Estimated by a model fitted to DFT

Crystal & Theory & Remark & Work per unit area to separate the interface into two free surfaces [J m-2] \\
\hline
trigonal ZrS$_{2}$(0001) covered by fcc Pt(111) & estimated r2SCAN+rVV10 & this method failed a lab check: work of separation & 1.07 \\
cubic RbMnF$_{3}$(100) covered by cubic SrTl(100) & estimated r2SCAN+rVV10 & this method failed a lab check: work of separation & 1.71 \\
tetragonal CsAuCl$_{3}$(112) covered by cubic InAs(110) & estimated r2SCAN+rVV10 & - & 0.58 \\
orthorhombic Bi$_{2}$TeO$_{5}$(100) covered by hexagonal WSe$_{2}$(0001) & estimated r2SCAN+rVV10 & - & 0.31 \\
Fm-3m La(100) on Pnma Ca2Si(001) & estimated r2SCAN+rVV10 & this method failed a lab check: work of separation & 1.26 \\
zircon-type YVO$_{4}$(100) covered by rhombohedral BaSiF$_{6}$(11-20) & estimated r2SCAN+rVV10 & - & 0.39 \\
orthorhombic YSi(111) covered by orthorhombic PtGe(001) & estimated r2SCAN+rVV10 & - & 2.21 \\
Pnma Pt2Ge3(100) on Pm-3m LaPd3(100) & estimated r2SCAN+rVV10 & - & 3.4 \\
cubic ZrC(100) covered by TaN(10-10) [P-62m] & estimated r2SCAN+rVV10 & - & 2.69 \\
P6/mmm SrAg5(11-21) on Fd-3m Bi2Ir2O7(100) & estimated r2SCAN+rVV10 & - & 2.04 \\
tetragonal CoPt(101) covered by fcc Cu(111) & estimated r2SCAN+rVV10 & - & 3.58 \\
I41/amd Sn(100) on I4/mmm Ca2ZnN2(110) & estimated r2SCAN+rVV10 & this method failed a lab check: work of separation & 1.1 \\